Estimates, from a fitted model

Columns: ML-estimated thermal conductivity [W/(m K)]; ML-estimated atomic volume Ω [Å³ per atom]; ML-estimated Debye temperature Θ_D [K]; ML-estimated melting point [K]
Ag0.9Na2.1YCl6: 0.60, 25.3, 202, 730
Cd3As0.6P1.4: 1.8, 23.8, 209, 1100
Zr0.9Y0.1O1.926: 2.9, 11.64, 550, 2400
Ho1.86Pt0.14S3: 1.4, 21.3, 291, 1800
P-3m1 La2N0.12O2.88: 2.4, 16.86, 348, 2300
K4Mn9S14: 2.2, 22.0, 254, 1200
Tl4SeO5: 0.78, 19.75, 139, 750
MnAsIr: 5.0, 15.18, 276, 1400
Cu0.45Ag0.48Au0.02InTe2: 1.6, 31.2, 174, 1000
Er2Yb2Fe2Ti6O21: 2.4, 11.03, 529, 2000
GaSiTe3: 1.1, 29.6, 184, 890
Cs2PdO2: 1.6, 21.7, 204, 1100
Ni12O2V7: 7.0, 11.34, 435, 1600
P4/nmm AgInSeO: 1.1, 17.84, 207, 1200
CeOSbS2: 0.9, 21.3, 256, 1400
MoZr2O6: 5.7, 11.45, 572, 2200